Output of a DFT surrogate for known or invented materials (not calculations):

formula  space group  functional  mean sound speed [km/s]
ZrScAgGe3S10  No. 62  ML-r2SCAN  2.36
Ba4P2Te  I-42d  ML-r²SCAN+rVV10  2.24
IrOs4Sb12  Pbcn  ML-r2SCAN  3.07
Sr2Au7Si  No. 115  ML-r2SCAN  1.170
La4Sc4BiC4  No. 143  ML-r2SCAN  2.78
C12H10N2O4S  No. 2  ML-r2SCAN  2.12
Zr5Zn3  P4/mmm  ML-r2SCAN  2.85
Ni4B2S6O25  P-3  ML-r²SCAN+U  4.19
LaBi3(BO3)4  R32  ML-r²SCAN+U  2.46
MnPt9Cu2  No. 123  ML-r2SCAN  2.39
Tb3AgCaSe7  No. 173  ML-r2SCAN  2.15
Co3Sc7O13I  No. 161  ML-r²SCAN+U  4.02
Sr3Pd4Sb4  No. 5  ML-r2SCAN  2.13
Na3Zn2SbO6  No. 12  ML-r2SCAN  3.87
HoNbCo5B7  P31m  ML-r2SCAN  4.83
Sr2GaSi  No. 5  ML-r2SCAN  3.01
Ga6RuAgAu2  No. 146  ML-r2SCAN  2.04
MnNb3  Pmmn  ML-r2SCAN  2.69
La2Hf4InGa2Au4  P21/m  ML-r2SCAN  2.11
Y6Cu2In  No. 71  ML-r2SCAN  2.53
InAu8Al2  C2/m  ML-r2SCAN  1.46
MnGaP  No. 189  ML-r2SCAN  3.40
Ni2PtTi3  No. 123  ML-r2SCAN  2.95
sodium pyrosilicate (Na6Si2O7)  No. 14  ML-r2SCAN  4.14